Surrogate-model predictions

* Ta(110)–Zr-terminated ZrB2(0001) (aluminium diboride structure) interface: ML-predicted r2SCAN+rVV10 (remark: this method has passed no lab check, and failed one on pairs that react) ideal work of separation (W_sep) 4.6 J/m²
* Co2Si(001)/V(111) interface: ML-predicted r2SCAN+rVV10 separation work 5.63 J/m²
* Er(10-11)/SrSn(001) interface: ML-predicted r2SCAN+rVV10 separation work 1.6 J/m²
* P42/mnm V8N(100) on Pna21 BiInO3(100): ML-predicted r2SCAN+rVV10 (remark: this method failed a lab check: work of separation) separation work 4.1 J/m²
* LaCu2(0001)/TiIr3(110) interface: ML-predicted r2SCAN+rVV10 separation work 4.28 J/m²
* Co2MnGe(100)/Ru(0001) interface: ML-predicted r2SCAN+rVV10 separation work 4.9 J/m²
* HfS3(001)/B6O(01-12) interface: ML-predicted r2SCAN+rVV10 separation work 1.59 J/m²
* TiSb2(112)/InPS4(100) interface: ML-predicted r2SCAN+rVV10 (remark: this method failed a lab check: work of separation) separation work 1.09 J/m²